Estimates from a network trained on simulations:

When the In0.1875Al0.8125P0.4375Sb0.5625–In0.0625Al0.4375Ga0.5As0.5Sb0.5 heterointerface on a (001) InAs substrate is calculated with ML-HSE06+SOC, the predicted band gap E_g of the second layer is 0.94 eV.